Rough figures, taken from calculations and perturbed at random

polar orthorhombic HfO2, Zr on Hf's site next to a vacancy of O; approximate HSE06; ε(+1/0) − E_V: 3.63 eV